Machine-learning estimates, not calculations

formula & space group & system & theory & remark & donor level (0/+) below E_c [eV] \\
\hline
α-quartz GeO₂ & P3₁21 & Sc_Ge-C_O complex & ML-estimated HSE06 & shallow levels aren't counted & 2.21 \\